amorphous Se0.61Te0.25Sr0.14
functional: ML-r2SCAN+rVV10
remark: a learned potential made the glass
mass density (ρ): 4.91 g/cm3

Mg8ZnN6 [P63/mcm], Ho on Zn's site
functional: an ML model of the study of a defect (r2SCAN, against HSE06's band edges)
remark: further charges may be stable
defect formation energy for a midgap Fermi level, minimized over the allowed atomic chemical potentials: 1.35 eV